These calculated values have been blurred a little, so none is exact

{"formula": "MgO", "sg": "Fm-3m", "case": "Ag(i)(+1), rock-salt", "xc": "approximate r2SCAN", "migration enthalpy (in all three dimensions) [eV]": 0.25}
{"formula": "wurtzite AlN", "case": "Zr on the Al sublattice in the first coordination shell of one B atom in place of a host Al atom", "xc": "approximate HSE06", "transition level above valence band (+2/+1) [eV]": 0.45}
{"formula": "bulk 2H-MoS2", "case": "Ga interstitial in charge state +1", "xc": "approximate HSE06", "remark": "r2SCAN's barrier changed by -0.12 eV from the smaller supercell to the larger, so it may not be converged in the cell's size", "diffusion barrier (within the (0 0 1) plane) [eV]": 1.08}
{"formula": "4H-SiC", "case": "substitutional B on the C site with one Si atom in place of a host C atom as its nearest neighbour", "xc": "approximate HSE06", "transition level for 0/-1 relative to the VBM [eV]": 1.53}